## Al₃InP₄ (P-43m), P-on-Al antisite defect (PAl)
ML-r2SCAN with HSE06 band edges results
remark: further charges may be stable
(+/0) CTL above the VBM: 1.51 eV